| Compound | Space group | Functional | σ_abs/V for a small spherical nanoparticle in water at λ = 400–700 nm [μm²/μm³] |
|---|---|---|---|
| Co₄Rh₃Zn | Pmmm | ML-r²SCAN | 12.4 |
| Ho5CuAl4 | P4/mmm | ML-r²SCAN | 13.1 |
| Sc₄ZrLa | P4/mmm | ML-r²SCAN | 19.6 |
| K₆Li₉Au₁₇ | Pm3̄m | ML-r²SCAN | 29.7 |